Machine-learning estimates, not calculations

At the ML-estimated r2SCAN+rVV10 level, fluorite-type CoSi<sub>2</sub> (111) covered by Co (0001) (remark: this method has passed no lab check, and failed one on pairs that react) shows a separation work of 3.85 J m-2.